Surrogate-model predictions

According to ML-predicted r2SCAN+rVV10, AuSn4 (001) on top of Tl (10-10) has a work of separation of 1.08 J/m². According to ML-predicted r2SCAN+rVV10, Tl (10-11) on top of LaPt2 (111) has a work of separation of 1.83 J/m². According to ML-predicted r2SCAN+rVV10, HfTe2 (0001) on top of TeO2 (100) (remark: this method failed a lab check: work of separation) has a work of separation of 0.19 J/m². At the ML-predicted r2SCAN+rVV10 level, Cu2ZnSnS4 (001) on top of Na2S5 (001) shows a work of separation of 0.67 J/m². According to ML-predicted r2SCAN+rVV10, LuRh2 (110) on top of LaGa2 (0001) has a work of separation of 3.67 J/m². According to ML-predicted r2SCAN+rVV10, ZrAl3 (101) on top of Nb3B2 (100) has a work of separation of 4.1 J/m². According to ML-predicted r2SCAN+rVV10, LuMg (100) on top of TaB2 (0001) has a work of separation of 4.59 J/m². According to ML-predicted r2SCAN+rVV10, Ti5Se4 (100) on top of Cu (111) has a work of separation of 1.16 J/m². At the ML-predicted r2SCAN+rVV10 level, Pd2B (110) on top of Ti5Si3 (10-11) shows a work of separation of 3.76 J/m². At the ML-predicted r2SCAN+rVV10 level, RuAl (100) on top of tetragonal YSi2 (001) shows a work of separation of 5.58 J/m². According to ML-predicted r2SCAN+rVV10, MgTi2O5 (110) on top of Ca4As2O (001) has a work of separation of 0.93 J/m². According to ML-predicted r2SCAN+rVV10, Ni3Sn4 (001) on top of LiI (100) (remark: this method failed a lab check: work of separation) has a work of separation of 0.38 J/m². According to ML-predicted r2SCAN+rVV10, BAs (110) on top of SnO2 (101) has a work of separation of 2.48 J/m². According to ML-predicted r2SCAN+rVV10, Ca4As2O (001) on top of SiC (110) [F-43m] has a work of separation of 1.76 J/m². At the ML-predicted r2SCAN+rVV10 level, Lu2WO6 (101) on top of AlF3 (01-12) shows a work of separation of 1.39 J/m². According to ML-predicted r2SCAN+rVV10, NbB2 (10-11) on top of monoclinic Ga2O3 (100) (remark: this method failed a lab check: work of separation) has a work of separation of 0.8 J/m². At the ML-predicted r2SCAN+rVV10 level, Pnma ZrGe(010) on F-43m BN(100) (remark: this method failed a lab check: work of separation) shows a work of separation of 2.56 J/m². According to ML-predicted r2SCAN+rVV10, Pt (110) on top of CuInTe2 (110) (remark: this method failed a lab check: work of separation) has a work of separation of 2.54 J/m². According to ML-predicted r2SCAN+rVV10, La2Zr2O7 (110) on top of Sr3BiN (110) has a work of separation of 0.82 J/m². At the ML-predicted r2SCAN+rVV10 level, Y2C3 (110) on top of Pd (111) shows a work of separation of 3.35 J/m². According to ML-predicted r2SCAN+rVV10, Ag (111) on top of In (001) has a work of separation of 1.56 J/m². At the ML-predicted r2SCAN+rVV10 level, Co2B (110) on top of ZrTe3 (10-1) shows a work of separation of 2.61 J/m². At the ML-predicted r2SCAN+rVV10 level, Pd (111) on top of LaRu2 (111) shows a work of separation of 3.63 J/m². At the ML-predicted r2SCAN+rVV10 level, NdRhO3 (100) on top of Zn2V2O7 (111) shows a work of separation of 2.05 J/m².